crystal	space group	system	method	result
monoclinic Ba4Au2O (barium gold oxide)	P2_1/m, No. 11	(001)-oriented surface	an ML model of the study of adsorption in HSE06 (starting from r2SCAN's structures)	HSE06 adsorption energy of S -2.51 eV
TiZr2N3	P-3m1	(10-12) surface	ML-RPBE	E_ads(H) from RPBE -0.16 eV
(131) orthorhombic La-Pt compound LaPt2 surface	Cmcm, No. 63	-	ML-RPBE	E_ads of OH (RPBE) -1.08 eV
(010) orthorhombic Ti-Nb-Bi compound TiNb2Bi surface	Cmcm, No. 63	-	ML-RPBE	E_ads(N) from RPBE -0.99 eV
(001) tetragonal Hf-Nb-Ru compound Hf2NbRu2 surface	I4/mmm, No. 139	-	an ML model of the study of adsorption in HSE06+D4 (starting from r2SCAN's structures)	S adsorption energy (HSE06+D4) -3.35 eV
orthorhombic Fe3B (iron boride)	Pnma, No. 62	(011)-oriented surface	ML-RPBE	E_ads(C) from RPBE 1.53 eV
rhombohedral Sn3O2 (tin oxide)	R-3m, No. 166	(01-15)-oriented surface	ML-RPBE	E_ads(N) from RPBE 1.00 eV
(10-1) monoclinic Mn-V-Ni compound MnVNi8 surface	C2/c, No. 15	-	ML-RPBE	E_ads(S) from RPBE -2.31 eV